Formula, Space group, Functional, Enthalpy of formation [eV per atom]
ScCrN2O8, "Imm2, orthorhombic", ML-DFT-HSE06, -1.36
ScMg3Pt12, "P4/mmm, tetragonal", ML-DFT-r2SCAN, -0.76
Nb2Al4Co9B6, "R3, rhombohedral", ML-DFT-r2SCAN, -0.40
W2AlSi3, "P4mm, tetragonal", ML-DFT-r2SCAN, -0.26
Na2Al2(PO4)(SO4)F3, "P4_2/m, tetragonal", ML-r²SCAN+U, -2.79
K2AgSb, "Cmcm, orthorhombic", ML-r²SCAN+rVV10, -0.48
CuNi3O4, "I4/mcm, tetragonal", ML-r²SCAN+U, -1.06
Pd12Cu3Ge, "P4/mmm, tetragonal", ML-DFT-r2SCAN, -0.12
Ca3Ga2As4, C2/c, ML-r²SCAN+rVV10, -1.03
Sr3Cu2Cd2As4, "P-3m1, trigonal", ML-DFT-r2SCAN, -0.87
Y3Rh2Ge, "Pnma, orthorhombic", ML-DFT-r2SCAN, -0.88
ScCr(BO3)2, "R-3, rhombohedral", ML-DFT-r2SCAN, -2.91